Q: What does ML-r2SCAN+U give for LaMn2LuO2(BO3)2 (Pc)?
A: The hole mass is 9.0 m_e.

Q: What does ML-DFT-r2SCAN give for KAg2As3P2S6 (Fmm2)?
A: The hole mass is 1.34 m_e.

Q: What does an ML model of a calculation of effective masses (r2SCAN on HSE06's structure, without spin-orbit coupling) give for β-HgB4O7?
A: The mean hole mass is 3.4 mₑ.

Task: estimate the ML-r2SCAN, without spin-orbit coupling, averaged at 300 K, over all directions result for Ca6LuSc2Sb3P4 (Cc).
Answer: mean hole mass 0.48 mₑ

Task: estimate the ML-HSE06 with spin-orbit coupling where it matters, averaged at 300 K, over all directions result for Mg6ZnAlSbTe7 (Pma2) (carriers: holes).
Answer: mean hole mass in HSE06 0.62 mₑ

Task: estimate the ML-r2SCAN+rVV10 result for NiAsSe3 (R-3).
Answer: hole mass 1.42 m_e

Task: estimate the ML-DFT-r2SCAN result for Sr2ZnUO6 (P2_1/c).
Answer: hole mass 1.82 m_e

Task: estimate the ML-DFT-r2SCAN result for La3Ga3Al2O12 (Ia-3d).
Answer: hole mass 4.3 m_e

Q: What does ML-r2SCAN+rVV10 give for Na2YAcS4 (P2/m)?
A: The hole mass is 1.36 m_e.

Q: What does ML-DFT-r2SCAN give for HgAu2F8 (I-4)?
A: The hole mass is 8.3 m_e.

Q: What does ML-r2SCAN+rVV10 give for TlLa2AgS4 (Cmcm)?
A: The hole mass is 1.21 m_e.

Q: What does ML-r2SCAN+rVV10 give for Cs2Mg2Cu7H3S5 (P2_1)?
A: The hole mass is 2.09 m_e.

Q: What does ML-r2SCAN+rVV10 give for RbLiAl5TlTe13 (Cm)?
A: The hole mass is 1.21 m_e.

Q: What does ML-r2SCAN+rVV10 give for ErBr2I (Pnna)?
A: The hole mass is 1.42 m_e.

Task: estimate the ML-r2SCAN+rVV10 result for Ca2PbSnTe4 (I-4m2).
Answer: hole mass 0.154 m_e

Q: What does ML-r2SCAN+rVV10 give for ThAl7Zn14Si7P7Se30 (P3m1)?
A: The hole mass is 1.37 m_e.

Q: What does ML-DFT-r2SCAN give for Ca2InIrO6 (P21/c)?
A: The hole mass is 5.1 m_e.

Q: What does ML-r2SCAN+rVV10 give for Zn3TeS2 (Cmc21)?
A: The hole mass is 0.79 m_e.

Task: estimate the ML-r2SCAN+rVV10 result for C8H4TaSb2TeTl (P2_1/c).
Answer: hole mass 0.87 m_e

Q: What does ML-r2SCAN+rVV10 give for Na4CeY3Se8 (P63mc)?
A: The hole mass is 30.3 m_e.

Q: What does ML-r2SCAN+rVV10 give for Sb2POF13 (P21/m)?
A: The hole mass is 27.6 m_e.

Q: What does ML-DFT-r2SCAN give for Cs3Hf2Nb3O13 (P-62m)?
A: The hole mass is 7.0 m_e.

Task: estimate the ML-r2SCAN+rVV10 result for LaAcO2Te (Cmcm).
Answer: hole mass 0.72 m_e

Task: estimate the ML model of a calculation of effective masses (r2SCAN on HSE06's structure, without spin-orbit coupling) result for Bi2Mn2O7 (C2/m).
Answer: mean hole mass 1.63 mₑ